At the ML-r²SCANh level, ordered Sn0.5Ge0.5S (Pm, monoclinic) shows an E_form of -0.4 eV atom⁻¹.

At the ML-DFT (r2SCAN) level, U3Ti5GeC4S2 (P1, triclinic) shows an E_form of -1.0 eV atom⁻¹.

According to ML-DFT (r2SCAN), ordered Cd0.5Zn0.5GeN2 (I-4, tetragonal) has an E_form of -0.2 eV atom⁻¹.

According to ML-DFT (r2SCAN), Cu3SiGe3Au9O16 (P21, monoclinic) has an E_form of -0.9 eV atom⁻¹.

At the ML-DFT (r2SCAN) level, CrCoFe (P21/m) shows an E_form of 0.1 eV atom⁻¹.

At the ML-DFT (r2SCAN) level, Ir2TiAl (I4/mmm) shows an E_form of -1.1 eV atom⁻¹.

At the ML-r²SCAN+rVV10 level, Sr6La5AsSe5S5 (C2, monoclinic) shows an E_form of -2.3 eV atom⁻¹.

According to ML-DFT (r2SCAN), BaRh2Ga3 (Cmcm) has an E_form of -0.7 eV atom⁻¹.